## N dissolved in Al at 800 K
ML-r²SCAN results
free energy of segregation to grain boundaries: -0.32 eV

## Cu$_2$RhGa in Fm$\bar{3}$m
ML-r2SCAN+rVV10 results
shear modulus: 46.1 GPa

## In0.3125Ga0.6875As/InAs0.25P0.75 on GaAs(001)
ML-HSE06 with spin–orbit coupling results
remark: this method failed a lab check
hole barrier from the first layer into the second: 0.23 eV

## Ni$_6$Co$_3$B metallic glass
ML-r²SCAN results
remark: a learned potential made the glass
formation energy: 0.07 eV/atom

## FrPr(SO$_4$)$_2$ in Pnna, evaluated at temperature T = 300 K
ML-r²SCAN results
isotopically pure lattice thermal conductivity: 0.99 W/(m K)

## BaSr$_2$Si$_3$O$_9$ in P$\bar{1}$
ML-r²SCAN results
remark: without LO-TO splitting
top optical phonon: 1075 cm⁻¹

## Lu$_6$Al$_2$C in Fm$\bar{3}$m, (110)-oriented surface
ML-RPBE results
adsorption energy of C by RPBE: 1.03 eV

## BaLa$_2$PtO$_5$ in P4/mbm, $\mathrm{Ni_{Pt}}$
ML-r2SCAN with HSE06 band edges results
remark: further charges may be stable
transition level above valence band (+1/0): 0.96 eV

## MgSc2S4 in Pnma
ML-r2SCAN+rVV10 results
hole mass: 0.86 m_e

## V$_6$Ag$_3$O$_4$ in P$\bar{3}$1m, (0001)-oriented surface
ML-r²SCAN results
work function: 4.30 eV

## crystalline IrC on amorphous ZrO2 with 7 O/nm² between them
ML-r²SCAN results
remark: a learned potential made the glass
unrelaxed work of separation: 2.70 J/m²

## Cs$_2$Sn$_2$Se$_5$ in C2/c, (100)-oriented surface
ML-r2SCAN+rVV10 results
ionization potential: 4.90 eV

## Al$_{0.6875}$Ga$_{0.3125}$As/In$_{0.0625}$Al$_{0.3125}$Ga$_{0.625}$As heterojunction, (001) orientation, at the in-plane lattice constant of GaAs
ML-HSE06 with spin–orbit coupling results
remark: this method failed a lab check
electron barrier from the first layer into the second: -0.07 eV

## In$_{0.25}$Ga$_{0.75}$As$_{0.4375}$P$_{0.5625}$/In$_{0.5}$Ga$_{0.5}$As heterojunction, (001) orientation, at the in-plane lattice constant of AlAs
ML-HSE06 with spin–orbit coupling results
remark: this method failed a lab check
electron barrier from the first layer into the second: -0.43 eV

## NaB13C2 in Imma, Al on C's site
ML-HSE results
remark: further charges may be stable
transition level above valence band (+1/0): 1.24 eV

## MoPt$_3$O in R3, (2$\bar{1}$$\bar{1}$6)-oriented surface
ML-r2SCAN+rVV10 results
surface energy: 1.90 J/m²

## C$_4$H$_{10}$N$_4$O$_2$ in P$\bar{1}$, $\mathrm{Ca_{H}}$
ML-HSE results
remark: further charges may be stable
transition level above valence band (+1/0): 3.60 eV

## SmZn10Sb8 in P4/nmm
ML-r²SCAN results
resistivity at 300 K: 80 μΩ cm

## Ca$_3$Zn$_3$Al in C2/m
ML-r²SCAN results
resistivity at 300 K: 37.4 μΩ cm

## HfMnCu$_4$Ga$_2$ in R$\bar{3}$m, (01$\bar{1}$8)-oriented surface
ML-r²SCAN results
work function: 4.40 eV

## Ta(110) on NaCl(110) (rock salt structure)
ML-r2SCAN+rVV10 results
remark: this method failed a lab check
work of separation: 0.67 J/m²

## In0.25Al0.125Ga0.625As0.8125P0.1875/Hg0.4375Zn0.5625S0.4375Se0.4375Te0.125 on GaAs(110)
ML-HSE06 with spin–orbit coupling results
remark: this method failed a lab check
hole barrier from the first layer into the second: 0.35 eV

## YVFe$_4$ in F$\bar{4}$3m
ML-r²SCAN results
resistivity at 300 K: 32.7 μΩ cm

## TiN(001)–Ca-terminated orthorhombic perovskite-structured CaZrO$_3$(010) interface
ML-r2SCAN+rVV10 with HSE06 band edges results
electron barrier: 0.92 eV